Q: What does ML-r2SCAN+rVV10 give for RbCuIBr6 in P1?
A: The hole DOS mass m_dh is 6.9 m₀.

Task: estimate the ML-DFT-r2SCAN result for YPt2Al5 intermetallic in Immm.
Answer: spectral width of the hyperbolic regime 0.000 eV

Task: estimate the ML-r2SCAN+rVV10 result for the bismuth tantalum selenide BiTaSe4 in C2/m.
Answer: universal anisotropy index A^U 3.8

Task: estimate the ML-DFT-r2SCAN result for SrAl7InGaCu2 in Pmmn.
Answer: cohesive energy with SOC 3.53 eV/atom

Task: estimate the ML-DFT-r2SCAN result for Al4CoTe21Pt7Au3 in P3m1.
Answer: Fermi-level density of states 0.249 per eV per atom

Task: estimate the ML-r2SCAN+U result for Sr2CuZnFe2F14 in C2/c.
Answer: Poisson's coefficient ν 0.313

Q: What does ML-DFT-r2SCAN give for FrCs2Sm3Sn3S12 in P63 (remark: 4f moments left out)?
A: The magnetic moment is 0.000 μ_B/atom.

Task: estimate the ML-DFT-r2SCAN result for a neutral Zn vacancy in ScPd2Zn2 in I4/mmm.
Answer: vacancy-induced change in total magnetic moment 0.001 μB

Q: What does ML-DFT-r2SCAN give for NiPtCu intermetallic in P4/nmm?
A: The average speed of sound is 2.60 km s⁻¹.

Q: What does ML-DFT-r2SCAN give for Ba4CeNi2Rh2 intermetallic in P-42m?
A: The K/μ is 2.61.

Q: What does ML-DFT-r2SCAN give for the barium titanium oxide Ba3TiO5 in I4/mcm?
A: The energy separation to the next conduction band is 0.15 eV.

Task: estimate the ML-DFT-r2SCAN result for InZnMn4Se8 in Pmmm.
Answer: upper limit of the phonon spectrum 249 cm^-1

Task: estimate the ML-DFT-r2SCAN result for Ag2AuAsS4 in Fmm2.
Answer: formation energy per atom including spin-orbit coupling -0.08 eV/atom

Task: estimate the ML-DFT-HSE06 result for a Sb-on-Se antisite in ZnGa4Sb4Se in R3m (remark: further charges may be stable).
Answer: E_CBM - E(0/-) 0.88 eV

Task: estimate the ML-DFT-r2SCAN result for La5LuSe2Br2O12 in P21212 (at a temperature of 300 K).
Answer: median mean free path of heat-carrying phonons 14.6 nm

Q: What does ML-DFT-r2SCAN give for KCa(NH2)3 in P21/c (at a temperature of 300 K)?
A: The phonon thermal conductivity κ_ph in grains of size 100 nm is 1.59 W m⁻¹ K⁻¹.

Q: What does ML-r2SCAN+rVV10 give for the yttrium oxide Y4O3 in I-43d?
A: The formation energy per atom including spin-orbit coupling is -2.68 eV/atom.

Task: estimate the ML-DFT-r2SCAN result for AuNiRh2 intermetallic in P4/mmm.
Answer: stiffness matrix element C66 86.4 GPa

Q: What does ML-DFT-r2SCAN give for In2Sn intermetallic in I4/mmm?
A: The ω_p,max is 9.59 eV.

Q: What does ML-DFT-r2SCAN give for Hf6Ti3Al6Fe3B4 in R3m?
A: The ω_p,max is 1.83 eV.

Task: estimate the ML-DFT-r2SCAN result for Fe3SbO in Cmcm.
Answer: ω_p,max 3.07 eV

Q: What does ML-DFT-r2SCAN give for the thorium cobalt carbide Th2CoC4 in Ibam?
A: The stiffness matrix element C33 is 321 GPa.

Q: What does ML-DFT-r2SCAN give for In12CuGa3 intermetallic in P4/mmm?
A: The mass density is 7.27 g/cc.

Q: What does ML-DFT-r2SCAN give for Ca8Ac4Y6Hf3Cu12 in Pmmm?
A: The root-mean-square Fermi velocity is 2.20 ×10⁵ m/s.

Q: What does ML-r2SCAN shifted to the HSE06 gap give for Ba3Ca3Sc2Bi2O12 in I4/mmm?
A: The direct absorption onset at α = 10 μm⁻¹ is 3.77 eV.

Task: estimate the ML-r2SCAN + spin-orbit coupling result for the bismuth uranium oxide Bi2UO6 in Immm.
Answer: hole-band spin splitting 0.00 meV

Task: estimate the ML-DFT-r2SCAN result for ErTi2 in P6/mmm.
Answer: product of resistivity and electron mean free path along the least favourable axis 30.0 ×10⁻¹⁶ Ω m²

Q: What does ML-DFT-r2SCAN give for TiRhPdCu in Pmmm?
A: The ε″ (interband, 0.5 eV) is 9.8.

Q: What does ML-DFT-r2SCAN give for the neodymium zirconium oxide NdZrO4 in P-1?
A: The conduction-band Fröhlich electron–phonon coupling constant is 3.03.

Task: estimate the ML-DFT-r2SCAN result for the terbium gold zinc arsenide TbAuZnAs2 in P3m1.
Answer: absorption cross section per unit volume of a small sphere in water from 400 to 700 nm 9.7 μm²/μm³

Task: estimate the ML-r2SCAN+rVV10 result for VTa4Te4 in Pbam.
Answer: formation energy per atom including spin-orbit coupling -0.44 eV/atom

Q: What does ML-DFT-r2SCAN give for KMgPO4 in P21?
A: The index of refraction (n) is 1.498.